Crystal, Space group, Case, Theory, Remark, Result
MoHfO4, P-1, carbon at an interstitial site (C(i)), "an ML model of the study of a defect (r2SCAN, against HSE06's band edges)", further charges may be stable, "defect's formation energy in mid-gap, under the growth that favours it 3.8 eV"
tetragonal ZrSiO4(100)/cubic CaS(100) interface, -, -, ML-r2SCAN+rVV10 with HSE06 band edges, -, valence offset (film less substrate) -2.9 eV
hexagonal Li3As(0001)/HfO2(100) [Pca21] interface, -, -, ML-r2SCAN+rVV10 with HSE06 band edges, -, valence offset (film less substrate) 4.4 eV
Co5Ti7B6, P6/mmm, -, ML-r²SCAN, -, bulk modulus 211 GPa